Surrogate-model predictions

Compound & Theory & Remark & W_sep [J/m2] \\
\hline
Fd-3m YRh2(100) on I4/mmm Y2BiO2(001) & ML-estimated r2SCAN+rVV10 & - & 2.9 \\
cubic CsPbBr3(100) with a tetragonal Cu2HgSiTe4(001) overlayer & ML-estimated r2SCAN+rVV10 & - & 0.4 \\
CuAu-I-type MnPt(110) with a cubic PtSn2(111) overlayer & ML-estimated r2SCAN+rVV10 & - & 2.1 \\
P63/mmc Ti3Al(10-10) on I-42m Cu2HgSiTe4(110) & ML-estimated r2SCAN+rVV10 & this method failed a lab check: work of separation & 2.9 \\